ML-r2SCAN+rVV10 predicts that TaN(10-10) [P-6m2] deposited on cubic La(111) (remark: this method failed a lab check) has a work of separation W_sep of 2.86 J m-2. ML-r2SCAN+rVV10 gives amorphous Si73Ga27 oxide (remark: a learned potential made the glass) a ΔE_f of -2.69 eV per atom.